Approximate values: calculated results with some random noise added.

We report the approximate DFT (r2SCAN) lowest calculated energy vs. the NN pair (charge +2, separation 3.92 Å) for the Sn<sub>Hf</sub>–V<sub>O</sub> center in monoclinic hafnium oxide (P2<sub>1</sub>/c) as 0.19 eV.
The approximate DFT (r2SCAN) data give the lowest calculated energy vs. the NN pair (charge -3, separation 3.89 Å) for the Al<sub>Si</sub>–Mg<sub>Si</sub> center in β-silicon nitride (P6<sub>3</sub>/m) as -0.61 eV.
In this work, the lowest calculated energy vs. the NN pair (charge 0, separation 4.44 Å) for the Cl<sub>S</sub>–P<sub>S</sub> center in 2H-molybdenum disulfide at the approximate DFT (r2SCAN) level is about 0.0 eV.
Approximate DFT (r2SCAN) predicts the lowest calculated energy vs. the NN pair (charge +2, separation 4.71 Å) for the P<sub>Ge</sub>–P<sub>Ge</sub> center in germanium-I to be about -0.4 eV.
System: the Ge<sub>Al</sub>–V<sub>Al</sub> center in w-aluminum nitride; functional: approximate DFT (r2SCAN); lowest calculated energy vs. the NN pair (charge -2, separation 4.37 Å): 0.5 eV.
Here the lowest calculated energy vs. the NN pair (charge -1, separation 4.42 Å) for the N<sub>O</sub>–Si<sub>Hf</sub> center in hafnium oxide (HfO<sub>2</sub>) (Pca2<sub>1</sub>) is given by approximate DFT (r2SCAN) as 0.41 eV.
The approximate DFT (r2SCAN) prediction for the lowest calculated energy vs. the NN pair (charge -2, separation 2.52 Å) of the Mg<sub>C</sub>–Si<sub>C</sub> center in carbon (C) (Fd-3m) is -1.87 eV.
